1. AgLi2F6 (P42/mnm): ML-HSE06 energy of formation -1.8 eV per atom